Surrogate-model predictions for possibly hypothetical materials:

| formula | theory | remark | result |
|---|---|---|---|
| a-Zn0.48S0.28Sb0.17Nb0.07 | ML-r2SCAN+rVV10 | a learned potential made the glass | Young modulus 56 GPa |
| niobium disilicide/In2AsP(001) | ML-r²SCAN | - | interfacial energy γ 1.34 J m⁻² |